ML-HSE06 hybrid DFT gives Ta<sub>2</sub>O<sub>5</sub> [C2/c, #15] an ε<sub>s</sub> of 31.2.
ML-r²SCAN+U+rVV10 and HSE06 predicts that Co(Y<sub>2</sub>H<sub>5</sub>)<sub>2</sub>(TcO<sub>4</sub>)<sub>2</sub> [P-1, #2] has an ε<sub>s</sub> of 13.2.
ML-r2SCAN meta-GGA gives amorphous Cu<sub>67</sub>Si<sub>33</sub> (remark: a learned potential made the glass) an energy of formation ΔE<sub>f</sub> of 0.04 eV/atom.
ML-r²SCAN+rVV10 gives amorphous 61.9SiO<sub>2</sub>-29Al<sub>2</sub>O<sub>3</sub>-9TiO<sub>2</sub> (mol%) (remark: a learned potential made the glass) an energy of formation ΔE<sub>f</sub> of -3.06 eV/atom.
ML-r²SCAN+rVV10 with HSE06 band edges predicts that a film of CuPd (110) on LiTaO<sub>3</sub> (10−10) has an n-type Schottky barrier of 1.85 eV.
ML-r²SCAN+rVV10 predicts that Pt(001) on C(110) (diamond structure) (remark: this method failed a lab check) has a work of separation (WoS) of 4.66 J/m².
ML-r²SCAN+U gives Li<sub>2</sub>MnF<sub>6</sub> [P4<sub>2</sub>/mnm, #136] a predicted E<sub>g</sub> of 3.40 eV.
ML-r²SCAN+rVV10 gives CsSrCuBr4 [P21/m] a conduction-band effective mass of 0.37 mₑ.
ML-r²SCAN+D4 predicts that Ac<sub>2</sub>HPO<sub>2</sub> [Imm2, #44] has a formation enthalpy of -2.49 eV/atom.
ML-r²SCAN+rVV10 with HSE06 band edges predicts that a film of Pt (001) on quartz-structured GeO<sub>2</sub> (0001) has an n-type Schottky barrier of 1.02 eV.
ML-r²SCAN+rVV10 predicts that a LiAgSe(210) slab [Pmn2<sub>1</sub>, #31] has an E<sub>vac</sub> − E<sub>VBM</sub> of 5.20 eV.
ML-r²SCAN+rVV10 gives amorphous Si<sub>0.54</sub>Al<sub>0.35</sub>Zr<sub>0.11</sub>O<sub>0.513</sub>N<sub>0.874</sub> (remark: a learned potential made the glass) a Young's modulus of elasticity of 187 GPa.
ML-r²SCAN with HSE06 band edges predicts that RuGa on a H-terminated diamond (001) substrate (remark: this method failed a lab check) has an n-type Schottky barrier of 4.91 eV.
ML-r2SCAN meta-GGA predicts that amorphous 74SnO<sub>2</sub>-21.9ZnO-4.2Ga<sub>2</sub>O<sub>3</sub> (mol%) (remark: a learned potential made the glass) has an ε<sub>s</sub> of 14.5.
ML-HSE06 hybrid DFT predicts that an ordered Mg<sub>0.2</sub>Cd<sub>0.8</sub>Se(11-20) slab [R3m, #160] (from the bulk band edges) has an E<sub>vac</sub> − E<sub>VBM</sub> of 6.29 eV.
ML-r²SCAN0 predicts that KCaBO<sub>3</sub> [C2/c, #15] has a high-frequency dielectric constant of 2.54.
ML-r²SCAN with HSE06 band edges gives ZrGa on a ZnO (000-1) substrate (remark: this method failed a lab check) an n-type Schottky barrier of 0.03 eV.
ML-r2SCAN meta-GGA gives crystalline Nb<sub>3</sub>Ru on an a-ZrO<sub>2</sub> substrate, with 4.5 O/nm² at the interface (remark: a learned potential made the glass) a work per unit area to separate the interface without relaxation of 3.41 J/m².
ML-HSE06 hybrid DFT gives BiAsO3 [Pc] a high-frequency dielectric constant of 4.59.
ML-r2SCAN meta-GGA predicts that the (111) surface of CsTe2 [Fd-3m] has an E<sub>surf</sub> of 0.13 J/m².
ML-HSE06 on a learned potential's paths gives lead diffusion via vacancies in ordered PbHf<sub>0.5</sub>Ti<sub>0.5</sub>O<sub>3</sub> [I4mm, #107] (ion charge: 2, path: the easiest) an E<sub>m</sub> of 2.71 eV.
ML-HSE06 + spin-orbit coupling predicts that an In<sub>0.5</sub>Al<sub>0.1875</sub>Ga<sub>0.3125</sub>As/In<sub>x</sub>Ga<sub>1−x</sub>P (x = 0.8125) heterostructure grown on ZnSe(001) (remark: this method failed a lab check) has a conduction band lineup (second layer measured from the first layer) of 0.12 eV.
ML-r²SCAN+rVV10 with HSE06 band edges predicts that ErSb (100) on top of CaMg<sub>2</sub>N<sub>2</sub> (0001) (remark: this method failed a lab check; 4f levels left out) has an n-type Schottky barrier of 2.25 eV.
ML-r²SCAN with HSE06 band edges predicts that the point defect Se<sub>i</sub> in CdBe<sub>3</sub>Se<sub>4</sub> [P-43m, #215] (in the growth that favours it most) (remark: further charges may be stable) has a ΔH<sub>f</sub> (E<sub>F</sub> = E<sub>VBM</sub> + E<sub>g</sub>/2) of 2.44 eV.